ML estimates for possibly hypothetical materials (not calculations).

Calculations on the PdBi₂/1L BiOBr contact with ML-r2SCAN+rVV10 yield an ideal work of separation (unrelaxed) of 0.3 J/m^2.

With ML-r2SCAN+rVV10, we obtain for the AuIn₂(111)/1L SnSe₂ contact an ideal work of separation (unrelaxed) of 0.8 J/m^2.

Calculations on monolayer SnS2 on Pt(111) with ML-r2SCAN+rVV10 yield an ideal work of separation (unrelaxed) of 1.7 J/m^2.

With ML-r2SCAN+rVV10, we obtain for the Ru(10-10)/1L arsenene contact an ideal work of separation (unrelaxed) of 3.6 J/m^2.